Estimates, from a fitted model

# ML-estimated band gap [eV]; ML-estimated bulk modulus B [GPa]; ML-estimated formation enthalpy [eV per atom]
KC3P2O10 is 4.9 23.9 -1.87
ZrN0.6O2.4 is 3.2 148 -2.80
Fm-3m Na2KAs is 1.1 25.1 -0.54
InH5CI2.2Br0.8N2 is 2.3 11.0 -0.40
Sn4La3O5F7 is 3.2 50.1 -3.06
EuSc0.1Tm0.9CuSe3 is 1.7 51 -1.73
CrInS3 is 1.2 64 -0.82
Ba1.812H2.618Br0.6I0.4 is 3.1 27.6 -1.17